crystal & space group & system & method & result \\
\hline
PtTe$_2$/3C-SiC(110) Schottky contact & - & - & ML-r2SCAN & interface energy 1.90 J/m² \\
C$_9$H$_{18}$O$_5$ & #4 & - & ML-r²SCAN+rVV10 & electron effective mass 4.7 m_e \\
CrVTeO6 & P-31c & - & ML-r2SCAN & hole mass 5.4 m_e \\
neptunium chloride (NpCl) & #166 & (0001) face & ML-RPBE & adsorption energy of H by RPBE 0.09 eV \\